Estimates, from a fitted model

For each compound: ML-estimated point of fusion [kelvins]; ML-estimated room-temperature thermal conductivity [W/(cm K)]; ML-estimated Debye temperature θ_D [K]; ML-estimated modulus of compression [GPa]; ML-estimated mean atomic volume [Å³]
AsV₂ | 1947 0.10 433 161 14.05
K0.43Cs0.57Cl | 901 0.011 169 17.1 35.5
Ni2PtF6 | 1303 0.050 339 106 11.88
Ge₂Mo₄P₆O₂₅ | 1239 0.040 467 75 12.70
Mg₀.₄Sr₀.₆H₂ | 1099 0.049 471 44.1 12.13
Mn₂CsBr₅ | 841 0.0073 128 13.6 32.6
Cs₈Tl₃H₃Pb₂O₉ | 764 0.0059 129 19.4 24.6
SiCO3 | 587 0.09 352 17.3 15.72